# Machine-learning estimates for known or invented materials

Task: estimate the ML-HSE result for Al2FeIr2RuO12 (space group P-31c).
Answer: estimated band gap 0.2 eV

Task: estimate the ML-HSE result for MgYbPBr (space group R3m).
Answer: estimated band gap 1.4 eV

Task: estimate the ML-HSE result for RbGaH3 (space group P-1).
Answer: estimated band gap 4.3 eV

Q: What does ML-HSE give for CaSn2O5 (space group Cmcm)?
A: The estimated band gap is 3.4 eV.

Q: What does ML-HSE give for CsKSnTe3 (space group C2/m)?
A: The estimated band gap is 1.6 eV.

Q: What does ML-HSE give for Na4Sc2InRhO8 (space group P-1)?
A: The estimated band gap is 3.9 eV.

Task: estimate the ML model of an optimally tuned hybrid with spin-orbit coupling result for Sr3Te2O9 (space group P1).
Answer: estimated band gap 5.5 eV

Task: estimate the ML-HSE result for Ca2ThH8 (space group Immm).
Answer: estimated band gap 2.4 eV

Q: What does ML-DD-RSH-CAM with spin-orbit coupling give for InGa4Sb5 (space group Imm2)?
A: The estimated band gap is 0.5 eV.

Task: estimate the ML-HSE result for CrO(SO4) (space group Pnma).
Answer: estimated band gap 1.7 eV

Task: estimate the ML-HSE06+D3 result for Ge3S5F2 (space group I-4).
Answer: estimated band gap 3.7 eV

Task: estimate the ML-HSE result for Cs2Rb4SeS2 (space group P-3m1).
Answer: estimated band gap 2.6 eV

Q: What does ML-DD-r2SCANH give for Mg4ZrN4 (space group P-1)?
A: The estimated band gap is 2.9 eV.

Task: estimate the ML-HSE result for Rb2YNpTe4 (space group P2/m).
Answer: estimated band gap 1.6 eV

Q: What does ML-HSE give for NaLuTe2 (space group R-3m)?
A: The estimated band gap is 1.9 eV.

Q: What does ML-HSE give for Ba3SrDy3Al3O12Te (space group P1) (remark: 4f levels left out)?
A: The estimated band gap is 3.6 eV.

Task: estimate the ML-HSE result for ZrW5Mo6 (space group Immm).
Answer: estimated band gap 0.0 eV

Q: What does ML-HSE give for Ba2BiUO6 (space group C2/m)?
A: The estimated band gap is 3.3 eV.

Q: What does ML-HSE give for Zn2Co2Si2O9 (space group Pcca)?
A: The estimated band gap is 3.8 eV.

Q: What does ML-HSE give for La8Nb7O22 (space group Ccc2)?
A: The estimated band gap is 0.4 eV.

Q: What does ML-HSE give for AuNb2O7F (space group Cmmm)?
A: The estimated band gap is 1.5 eV.

Q: What does ML-HSE give for Mg3Fe2(CO2)5 (space group R-3m)?
A: The estimated band gap is 3.4 eV.

Task: estimate the ML-PBE0 result for Ba7Y(O2)8 (space group I-42m).
Answer: estimated band gap 2.5 eV

Q: What does ML-HSE give for YMoBO6 (space group P2_1)?
A: The estimated band gap is 4.8 eV.